Values estimated by a neural network for possibly hypothetical materials (not calculations):

ML-r²SCAN+rVV10 run on C16H24Cl2N2O4 in P-1 finished: hole mass = 8 m_e
ML-r²SCAN+U run on CdF6MoTl in P-31c (remark: without LO-TO splitting) finished: highest zone-center phonon = 497 cm-1
ML-r²SCAN run on BaHg4Mg6 in P-6m2 finished: bulk modulus = 45 GPa
ML-HSE06+SOC run on MgS1−xSex (x = 0.5625)/In0.0625Al0.3125Ga0.625P heterojunction on a (001) GaAs substrate (remark: this method failed a lab check) finished: electron barrier from the first layer into the second = -0.3 eV
ML-r²SCAN run on a-SiO2/a-HfO2 heterostructure with a ternary oxide interlayer of 75 cation% Ga and 25 cation% Ho (remark: a learned potential made the glass; this method failed a lab check; the HfO2 is largely crystalline) finished: threshold shift = -0.02 V
ML-PBEsol+U run on KAsFe2O6(O2) in C2/m finished: static dielectric constant = 12
ML-r²SCAN with HSE06's shift run on amorphous Al28.8Si15.5O18.4N37.3 (remark: a learned potential made the glass; this method failed a lab check) finished: predicted Tauc gap = 4.5 eV
ML-r²SCAN+rVV10 with HSE06 band edges run on BaCuSe3Y in Cmcm, Mn replacing Y (remark: further charges may be stable) finished: transition level above valence band (0/-1) = 0.5 eV